Surrogate-model predictions

Si, Ge–vacancy pair (V$_{\mathrm{Si}}$–Ge$_{\mathrm{Si}}$) by ML-estimated hybrid DFT (HSE06) => association energy (energy cost of separating the pair) for (Ge$_{\mathrm{Si}}$–V$_{\mathrm{Si}}$)$^{0}$ formed from Ge$_{\mathrm{Si}}^{0}$ + V$_{\mathrm{Si}}^{0}$ 0.43 eV
monoclinic HfO$_{2}$ [P2$_{1}$/c], N–Na defect pair (N$_{\mathrm{i}}$–Na$_{\mathrm{Hf}}$) by estimated hybrid DFT (HSE06) => association energy (energy cost of separating the pair) for (Na$_{\mathrm{Hf}}$–N$_{\mathrm{i}}$)$^{4-}$ formed from Na$_{\mathrm{Hf}}^{3-}$ + N$_{\mathrm{i}}^{1-}$ -0.28 eV
wurtzite BeO [P6$_{3}$mc], Zr–Y defect pair (Zr$_{\mathrm{Be}}$–Y$_{\mathrm{Be}}$) by ML-estimated hybrid DFT (HSE06) => association energy (energy cost of separating the pair) for (Y$_{\mathrm{Be}}$–Zr$_{\mathrm{Be}}$)$^{3+}$ formed from Y$_{\mathrm{Be}}^{1+}$ + Zr$_{\mathrm{Be}}^{2+}$ -1.09 eV
monoclinic Ga$_{2}$O$_{3}$, Cu–W defect pair (Cu$_{\mathrm{i}}$–W$_{\mathrm{Ga}}$) by ML-predicted hybrid DFT (HSE06) => association energy (energy cost of separating the pair) for (W$_{\mathrm{Ga}}$–Cu$_{\mathrm{i}}$)$^{2+}$ formed from W$_{\mathrm{Ga}}^{1+}$ + Cu$_{\mathrm{i}}^{1+}$ -0.05 eV
aluminum nitride (AlN), N–Cl defect pair (N$_{\mathrm{i}}$–Cl$_{\mathrm{N}}$) by ML-hybrid DFT (HSE06) => association energy (energy cost of separating the pair) for (Cl$_{\mathrm{N}}$–N$_{\mathrm{i}}$)$^{2+}$ formed from Cl$_{\mathrm{N}}^{2+}$ + N$_{\mathrm{i}}^{0}$ -0.42 eV
cubic Y2O3 [Ia-3], Ga on O's site next to Te on O's site by estimated hybrid DFT (HSE06) => association energy (energy cost of separating the pair) for E$_{F}$ at the CBM 0.72 eV
alpha-quartz SiO2 [P3221], Al on Si's site next to N on O's site by ML-hybrid DFT (HSE06) => association energy (energy cost of separating the pair) for (Al$_{\mathrm{Si}}$–N$_{\mathrm{O}}$)$^{0}$ formed from Al$_{\mathrm{Si}}^{0}$ + N$_{\mathrm{O}}^{0}$ 1.55 eV
4H-SiC, Pt–Lu defect pair (Pt$_{\mathrm{Si}}$–Lu$_{\mathrm{Si}}$) by ML-estimated hybrid DFT (HSE06) => association energy (energy cost of separating the pair) for (Lu$_{\mathrm{Si}}$–Pt$_{\mathrm{Si}}$)$^{0}$ formed from Lu$_{\mathrm{Si}}^{0}$ + Pt$_{\mathrm{Si}}^{0}$ 0.58 eV
gallium nitride (GaN), C–Sc defect pair (C$_{\mathrm{i}}$–Sc$_{\mathrm{Ga}}$) by ML-hybrid DFT (HSE06) => association energy (energy cost of separating the pair) for E$_{F}$ at the VBM 0.34 eV
zincblende SiGe, N–B defect pair (N$_{\mathrm{i}}$–B$_{\mathrm{Si}}$), ordered alloy by ML-predicted hybrid DFT (HSE06) => association energy (energy cost of separating the pair) for (B$_{\mathrm{Si}}$–N$_{\mathrm{i}}$)$^{1-}$ formed from B$_{\mathrm{Si}}^{1-}$ + N$_{\mathrm{i}}^{0}$ 0.44 eV
c-BN, Re–Be defect pair (Re$_{\mathrm{B}}$–Be$_{\mathrm{B}}$) by surrogate hybrid DFT (HSE06) => association energy (energy cost of separating the pair) for (Be$_{\mathrm{B}}$–Re$_{\mathrm{B}}$)$^{0}$ formed from Be$_{\mathrm{B}}^{1-}$ + Re$_{\mathrm{B}}^{1+}$ 0.9 eV
α-Al$_{2}$O$_{3}$, N–Li defect pair (N$_{\mathrm{O}}$–Li$_{\mathrm{Al}}$) by ML-estimated hybrid DFT (HSE06) => association energy (energy cost of separating the pair) for (Li$_{\mathrm{Al}}$–N$_{\mathrm{O}}$)$^{4+}$ formed from Li$_{\mathrm{Al}}^{1+}$ + N$_{\mathrm{O}}^{3+}$ 3.84 eV
gallium arsenide (GaAs), C–Te defect pair (C$_{\mathrm{i}}$–Te$_{\mathrm{As}}$) by surrogate hybrid DFT (HSE06) => association energy (energy cost of separating the pair) for (Te$_{\mathrm{As}}$–C$_{\mathrm{i}}$)$^{1+}$ formed from Te$_{\mathrm{As}}^{1+}$ + C$_{\mathrm{i}}^{0}$ 0.24 eV
zinc oxide (ZnO), P–Al defect pair (P$_{\mathrm{O}}$–Al$_{\mathrm{Zn}}$) by ML-hybrid DFT (HSE06) => association energy (energy cost of separating the pair) for (Al$_{\mathrm{Zn}}$–P$_{\mathrm{O}}$)$^{2+}$ formed from Al$_{\mathrm{Zn}}^{1+}$ + P$_{\mathrm{O}}^{1+}$ -0.7 eV
rutile TiO$_{2}$ [P4$_{2}$/mnm], Li–H defect pair (Li$_{\mathrm{i}}$–H$_{\mathrm{i}}$) by ML-predicted hybrid DFT (HSE06) => association energy (energy cost of separating the pair) for (H$_{\mathrm{i}}$–Li$_{\mathrm{i}}$)$^{2+}$ formed from H$_{\mathrm{i}}^{1+}$ + Li$_{\mathrm{i}}^{1+}$ 0.04 eV
magnesium oxide (MgO), Cu–N defect pair (Cu$_{\mathrm{i}}$–N$_{\mathrm{O}}$) by ML-estimated hybrid DFT (HSE06) => association energy (energy cost of separating the pair) for neutral pair from neutral constituents 4.77 eV